Estimated by a model fitted to DFT

{"formula": "m-zirconium dioxide", "case": "Li_Zr-Niᵢ", "xc": "ML-predicted HSE06 hybrid DFT", "remark": "shallow levels aren't counted", "transition level above valence band (0/-1) [eV]": 1.7}
{"formula": "monoclinic hafnia", "sg": "P2₁/c", "case": "Mg_Hf-Na_Hf", "xc": "ML-predicted HSE06 hybrid DFT", "remark": "shallow levels aren't counted", "transition level above valence band (-1/-3) [eV]": 1.64}
{"formula": "silicon carbide (SiC)", "sg": "F4̄3m", "case": "vacancy-mediated As diffusion on the C sublattice, 3C, neutral charge state", "xc": "ML-predicted HSE06 hybrid DFT", "migration barrier [eV]": 5.09}
{"formula": "gallium(III) nitride (GaN)", "case": "Cd_Ga-Oᵢ", "xc": "ML-predicted HSE06 hybrid DFT", "remark": "shallow levels aren't counted", "transition level above valence band (0/-1) [eV]": 1.19}